Surrogate-model predictions

The B_C-Cl_C pair in 3C-SiC was studied in ML-estimated HSE06, where its pair binding energy (B_C(-1) + Cl_C(+2) → B_C–Cl_C(+1)) equals 1.13 eV.